Estimates, from a fitted model

Table. ML-estimated thermal conductivity [W/(m K)].
Fe₂Yb₂Lu₂Si₆O₂₁: 4.94
MnBi4TeS6: 0.72
Ca2.88Fe0.09Mn0.03Al2Si2.55Ge0.45O12: 5.7
Cs₃K₃Bi₂Br₉F₁₅: 0.436
RbSnBr₅: 0.497
CoSbSe: 6.3
InAgSeO: 1.10
Hf0.96Y0.04O1.926: 5.6
MgAsAu (#62): 1.69
Li₂O₆SeSi: 3.99
Ti₄MoP₄: 9.2
TmRhSb: 10.5
Al₂Ga₄GeAs₄Te: 4.74
Cu₃NbS₃.₆₁Se₀.₃₉: 2.97
NaMgMo: 16.8
Sm0.84Y0.16S: 16.7
Pr₀.₆₈Eu₃.₃₂Bi₃: 1.30
SrGdZn₃GaO₇: 3.47
Zn0.9Be0.1Te: 5.3
diboron triselenide: 8.7
Cu₀.₉₈K₀.₀₂Cl: 0.65
LiP₂: 3.42
RuSe₂O₈: 4.37
NdYbTe₃: 0.85